- β-(In₀.₁₂₅Ga₀.₈₇₅)₂O₃–β-AlIn₀.₅Ga₀.₅O₃ heterointerface on a (001) β-Al₁.₂₅In₀.₅Ga₀.₂₅O₃ substrate: an ML model of a dielectric-dependent hybrid + SOC (remark: this method failed a lab check) hole barrier from the first layer into the second 0.01 eV
- β-Al₀.₂₅In₀.₅Ga₁.₂₅O₃–β-Al₀.₇₅In₀.₂₅GaO₃ heterointerface on a (010) β-Al₀.₂₅Ga₁.₇₅O₃ substrate: an ML model of a dielectric-dependent hybrid + SOC (remark: this method failed a lab check) hole barrier from the first layer into the second 0.14 eV
- NaTaO₃–Ba₀.₅Sr₀.₅HfO₃ heterointerface on a (001) K₀.₅Ag₀.₅TaO₃ substrate: an ML model of a dielectric-dependent hybrid + SOC (remark: this method failed a lab check) hole barrier from the first layer into the second 0.19 eV
- SrTiO₃–Ba₀.₅Pb₀.₅HfO₃ heterointerface on a (001) SrTiO₃ substrate: an ML model of a dielectric-dependent hybrid + SOC (remark: this method failed a lab check) hole barrier from the first layer into the second -0.36 eV
- β-Al₁.₂₅In₀.₅Ga₀.₂₅O₃–β-Al₀.₂₅In₀.₂₅Ga₁.₅O₃ heterointerface on a (010) β-Ga₂O₃ substrate: an ML model of a dielectric-dependent hybrid + SOC (remark: this method failed a lab check) hole barrier from the first layer into the second -0.16 eV
- PbTiO3/PbHf0.75Ti0.25O3 on KNbO3(001): an ML model of a dielectric-dependent hybrid + SOC (remark: this method failed a lab check) hole barrier from the first layer into the second 0.15 eV
- β-Al0.5Ga1.5O3/β-Al1.25Ga0.75O3 on β-Ga2O3(001): an ML model of a dielectric-dependent hybrid + SOC (remark: this method failed a lab check) hole barrier from the first layer into the second 0.21 eV
- β-(Al₀.₆₂₅Ga₀.₃₇₅)₂O₃–β-(Al₀.₇₅In₀.₂₅)₂O₃ heterointerface on a (010) β-Ga₂O₃ substrate: an ML model of a dielectric-dependent hybrid + SOC (remark: this method failed a lab check) hole barrier from the first layer into the second 0.18 eV
- β-Al₀.₂₅In₀.₂₅Ga₁.₅O₃–β-AlIn₀.₂₅Ga₀.₇₅O₃ heterointerface on a (010) β-In₀.₂₅Ga₁.₇₅O₃ substrate: an ML model of a dielectric-dependent hybrid + SOC (remark: this method failed a lab check) hole barrier from the first layer into the second 0.09 eV
- LaScO₃–BaSnO₃ heterointerface on a (001) YLuO₃ substrate: an ML model of a dielectric-dependent hybrid + SOC (remark: this method failed a lab check) hole barrier from the first layer into the second 0.57 eV
- SrSnO₃–AgTaO₃ heterointerface on a (001) La₀.₅Y₀.₅Al₀.₂₅Lu₀.₇₅O₃ substrate: an ML model of a dielectric-dependent hybrid + SOC (remark: this method failed a lab check) hole barrier from the first layer into the second -1.14 eV
- BaSnO₃–Ba₀.₅Pb₀.₅SnO₃ heterointerface on a (001) Sr₀.₅Ca₀.₅SnO₃ substrate: an ML model of a dielectric-dependent hybrid + SOC (remark: this method failed a lab check) hole barrier from the first layer into the second -0.68 eV